Estimates, from a fitted model

# ML-estimated ΔH_f [eV/atom]; ML-estimated volume per atom [Å^3]; ML-estimated bulk modulus [GPa]; ML-estimated melting temperature T_m [K]
NiH7N4 | -0.12, 7.89, 28, 520
GdFe | -0.05, 21.0, 60, 1300
Ca3S5 | -1.82, 22.5, 54, 1400
monoclinic PCl5 (C2/m) | -0.75, 27.9, 7.6, 260
Li2PdO3 | -1.44, 9.02, 110, 1300
Br5Eu | -1.33, 34.7, 11, 510
Ge4Pt | -0.22, 17.79, 120, 910
Sr3Gd2Br2O5 | -3.28, 19.32, 70, 2000